Estimated by a model fitted to DFT

crystal	method	remark	result
Im-3m V(110) on P63/mmc PtSn(10-11)	estimated r2SCAN+rVV10	-	separation work 3.74 J m⁻²
CuSe$_{2}$(010)/WP$_{2}$(010) stack	estimated r2SCAN+rVV10	-	separation work 1.11 J m⁻²
PdTe$_{2}$(0001)/SrY$_{2}$O$_{4}$(001) stack	estimated r2SCAN+rVV10	this method failed a lab check: work of separation	separation work 0.61 J m⁻²
TbZn(111)/BaMg$_{2}$Sb$_{2}$(0001) stack	estimated r2SCAN+rVV10	this method failed a lab check: work of separation	separation work 1.71 J m⁻²
ZrS(001)/LaBi(100) stack	estimated r2SCAN+rVV10	-	separation work 0.54 J m⁻²
La$_{2}$Zr$_{2}$O$_{7}$(110)/HfPdSn(110) stack	estimated r2SCAN+rVV10	-	separation work 1.28 J m⁻²
ScPt(110)/Sr(10-10) stack	estimated r2SCAN+rVV10	-	separation work 1.44 J m⁻²
Ag(111)/LaRu$_{2}$(110) stack	estimated r2SCAN+rVV10	-	separation work 2.36 J m⁻²
Ga(001)/Mg$_{2}$GeO$_{4}$(111) stack	estimated r2SCAN+rVV10	this method failed a lab check: work of separation	separation work 1.57 J m⁻²
C2/m TaTe2(20-1) on Pmmn Ag3Sn(001)	estimated r2SCAN+rVV10	-	separation work 0.72 J m⁻²
CuSbS$_{2}$(001)/cubic SrZrO$_{3}$(100) stack	estimated r2SCAN+rVV10	-	separation work 0.71 J m⁻²
P-3m1 Ta2C(01-11) on Pbcn Mo2C(111)	estimated r2SCAN+rVV10	-	separation work 4.15 J m⁻²
SrZn$_{2}$As$_{2}$(10-11)/BaSnO$_{3}$(100) stack	estimated r2SCAN+rVV10	-	separation work 1.59 J m⁻²
P-6m2 WN(0001) on P42/mnm MgF2(100)	estimated r2SCAN+rVV10	this method failed a lab check: work of separation	separation work 0.64 J m⁻²
P6/mmm CoSn(20-21) on P21/c Pd7Se2(100)	estimated r2SCAN+rVV10	-	separation work 2.69 J m⁻²
I41/amd Mo2N(001) on Pnma AlO2H(100)	estimated r2SCAN+rVV10	this method failed a lab check: work of separation	separation work 1.04 J m⁻²
Pt$_{3}$Si(10-1)/CuBr(110) stack	estimated r2SCAN+rVV10	this method failed a lab check: work of separation	separation work 1.06 J m⁻²
IrF$_{3}$(0001)/ZnTiO$_{3}$(0001) stack	estimated r2SCAN+rVV10	-	separation work 2.16 J m⁻²
AlF$_{3}$(0001)/NaNO$_{3}$(0001) stack	estimated r2SCAN+rVV10	-	separation work 0.74 J m⁻²
Li$_{2}$CO$_{3}$(001)/Cr(110) interface	estimated r2SCAN+rVV10	this method failed a lab check: a work of adhesion's change between two substrates	ideal work of separation (W$_{sep}$) 0.44 J m⁻²
NiMnSb(111)/W$_{2}$C(101) stack	estimated r2SCAN+rVV10	-	separation work 4.16 J m⁻²
CoAl(110)/LiCl(100) stack	estimated r2SCAN+rVV10	this method failed a lab check: work of separation	separation work 0.25 J m⁻²
NaCl(100)/Rb$_{2}$Se$_{3}$(110) stack	estimated r2SCAN+rVV10	-	separation work 0.2 J m⁻²
Fm-3m DyH2(111) on Cmc21 K2S3(110)	estimated r2SCAN+rVV10	this method failed a lab check: work of separation	separation work 0.95 J m⁻²
Mo$_{2}$C(101)/Sc(0001) interface	estimated r2SCAN+rVV10	this method has passed no lab check, and failed one on pairs that react	ideal work of separation (W$_{sep}$) 4.28 J m⁻²
SbI$_{3}$(10-11)/Ba$_{2}$ZnSb$_{2}$(010) stack	estimated r2SCAN+rVV10	-	separation work 0.48 J m⁻²
I4/mcm Nb5Si3(101) on R-3m B6O(01-12)	estimated r2SCAN+rVV10	this method failed a lab check: work of separation	separation work 4.17 J m⁻²
Ni(110)/Mo$_{2}$C(010) stack	estimated r2SCAN+rVV10	-	separation work 4.25 J m⁻²
TiSi(110)/Pt(001) interface	estimated r2SCAN+rVV10	this method has passed no lab check, and failed one on pairs that react	ideal work of separation (W$_{sep}$) 4.73 J m⁻²
PdCu$_{3}$(100)/Cr$_{2}$O$_{3}$(0001) stack	estimated r2SCAN+rVV10	this method failed a lab check: work of separation	separation work 1.87 J m⁻²
Al(001) on Cu2O(111) (cuprite structure)	estimated r2SCAN+rVV10	this method failed a lab check: a work of adhesion's change between two substrates	ideal work of separation (W$_{sep}$) 2.33 J m⁻²
cubic La(100)/PrMg(100) stack	estimated r2SCAN+rVV10	-	separation work 1.57 J m⁻²